## Al4InAgSe8 (F-43m, no. 216)
ML-r²SCAN results
electron band mass: 0.14 m_e

## TiSe on top of Si(001)
ML-r²SCAN results
interfacial energy: 1.2 J m⁻²

## Ru-doped Ni at 400 K
ML-r²SCAN results
intergranular segregation free energy: -0.2 eV

## (110)-oriented SnRh2Sm surface (Pnma, no. 62)
ML-r²SCAN results
electron work function: 3.9 eV